Machine-learning estimates, not calculations

α-Al₂O₃ [R3̄c, no. 167], Be(Al)-Cuᵢ complex by ML-predicted hybrid DFT (HSE06) -> binding energy (positive if they attract) (Be_Al(-1) + Cu_i(+2) → Be_Al–Cu_i(+1)) 1.73 eV
cubic diamond (C), P(C)-Feᵢ complex by surrogate hybrid DFT (HSE06) -> binding energy (positive if they attract) (P_C(+1) + Fe_i(+1) → P_C–Fe_i(+2)) -1.23 eV
monoclinic HfO2 [P21/c], As on O's site next to Nb on Hf's site by ML-predicted hybrid DFT (HSE06) -> binding energy (positive if they attract) (As_O(-1) + Nb_Hf(0) → As_O–Nb_Hf(-1)) 0.54 eV
beta-Si₃N₄ [P6₃/m, no. 176], B(Si)-Na(Si) complex by estimated hybrid DFT (HSE06) -> binding energy (positive if they attract) (B_Si(-1) + Na_Si(-3) → B_Si–Na_Si(-4)) -1.33 eV
4H-SiC [P6₃mc, no. 186], B(C)-Mg(Si) complex by ML-predicted hybrid DFT (HSE06) -> binding energy (positive if they attract) (between neutral defects) 1.4 eV
indium gallium zinc oxide InGaZnO₄ [P2/m, no. 10], Lu(Ga)-N(O) complex, ordered mixed crystal by ML-predicted hybrid DFT (HSE06) -> binding energy (positive if they attract) (Fermi level at mid-gap) -0.24 eV
HfZrO4 [Pc], Cu on Zr's site next to Sr on Hf's site, an ordered alloy by estimated hybrid DFT (HSE06) -> binding energy (positive if they attract) (Cu_Zr(-3) + Sr_Hf(-2) → Cu_Zr–Sr_Hf(-5)) -0.52 eV
gallium nitride GaN, Zn(Ga)-Feᵢ complex by ML-hybrid DFT (HSE06) -> binding energy (positive if they attract) (Zn_Ga(0) + Fe_i(+2) → Zn_Ga–Fe_i(+2)) 1.64 eV
Ge, Al(Ge)-Cᵢ complex by ML-hybrid DFT (HSE06) -> binding energy (positive if they attract) (Al_Ge(-1) + C_i(+1) → Al_Ge–C_i(0)) 0.9 eV
rutile TiO₂ [P4₂/mnm, no. 136], Nb(Ti)-Si(Ti) complex by ML-predicted hybrid DFT (HSE06) -> binding energy (positive if they attract) (Nb_Ti(+1) + Si_Ti(+1) → Nb_Ti–Si_Ti(+2)) 0.01 eV
monoclinic Ga₂O₃, Zr(Ga)-Naᵢ complex by ML-estimated hybrid DFT (HSE06) -> binding energy (positive if they attract) (Fermi level at mid-gap) -0.34 eV
diamond cubic Si [Fd-3m], Pd on Si's site next to Pd on Si's site by estimated hybrid DFT (HSE06) -> binding energy (positive if they attract) (Pd_Si(+1) + Pd_Si(+1) → Pd_Si–Pd_Si(+2)) 0.89 eV